Task: estimate the ML-r²SCAN+rVV10 result for C15H19NO5 [I212121].
Answer: effective hole mass 11 m_e

Q: What does ML-r2SCAN give for AlFP2S6 [R3, No. 146]?
A: The effective hole mass is 2.3 m_e.

Q: What does ML-r2SCAN give for Sr3Ti2V6PtO24 [Cmc21]?
A: The effective hole mass is 8 m_e.

Q: What does ML-r²SCAN+rVV10 give for F8N2O6Se4U [C2/c, No. 15]?
A: The effective hole mass is 16 m_e.

Q: What does ML-r²SCAN+rVV10 give for HN3Sr3Ti [Cmcm, No. 63]?
A: The effective hole mass is 1.6 m_e.

Task: estimate the ML-HSE06 with spin-orbit coupling where it matters, averaged at 300 K, over all directions result for As4Ca4Hf [P-1, No. 2].
Answer: average effective mass of holes with the HSE06 hybrid functional 0.9 m_e

Task: estimate the ML-r²SCAN+rVV10 result for Br5Cs2FTc [I4mm, No. 107].
Answer: effective hole mass 2.9 m_e

Q: What does ML-r2SCAN give for Cu2Ca(PO4)2 [I4]?
A: The effective hole mass is 8 m_e.

Task: estimate the ML-r²SCAN+rVV10 result for Cs2PuRaS4 [P2/m, No. 10].
Answer: effective hole mass 1.5 m_e

Q: What does ML-r²SCAN+U give for trirutile MgO6Sb2?
A: The effective hole mass is 1.8 m_e.

Task: estimate the ML-r2SCAN result for La2YGaO6 [P21/c].
Answer: effective hole mass 2.4 m_e

Task: estimate the ML-r²SCAN+U result for Ba6Fe2CoBi3O15 [Pc].
Answer: effective hole mass 5 m_e

Q: What does ML-r2SCAN give for H18Mo2SrTh [P21/m, No. 11]?
A: The effective hole mass is 1.9 m_e.

Q: What does ML-r²SCAN+rVV10 give for C6H8CaO7 [C2/m]?
A: The effective hole mass is 6 m_e.

Task: estimate the ML-r²SCAN+rVV10, averaged at 300 K result for C9H10N2O [Ama2, No. 40].
Answer: mean hole effective mass mh* 6 m_e

Task: estimate the ML-r²SCAN+U result for InMo2O10Si [Pmn21, No. 31].
Answer: effective hole mass 10 m_e

Q: What does ML-r2SCAN give for K2O12Te4Zn3 [C2/c, No. 15]?
A: The effective hole mass is 6 m_e.

Task: estimate the ML-r²SCAN+rVV10 result for C10H16O3 [P21].
Answer: effective hole mass 12 m_e

Task: estimate the ML-r²SCAN+rVV10 result for AtH15N2OSeSn16 [P-1, No. 2].
Answer: effective hole mass 1.1 m_e

Task: estimate the ML-r²SCAN+U result for Ni2O4W [C2/c, No. 15].
Answer: effective hole mass 4 m_e

Q: What does ML-r²SCAN+U give for CuHf2I4MnO16 [P-1, No. 2]?
A: The effective hole mass is 16 m_e.

Task: estimate the ML-r²SCAN+rVV10 result for K2PbRb3S6U [P2/m, No. 10].
Answer: effective hole mass 3 m_e

Task: estimate the ML-r²SCAN+rVV10 result for BaCu2HfSe4 [I222].
Answer: effective hole mass 0.6 m_e

Q: What does ML-r²SCAN+U give for Mg8Ni3O12 [P3112, No. 151]?
A: The effective hole mass is 7 m_e.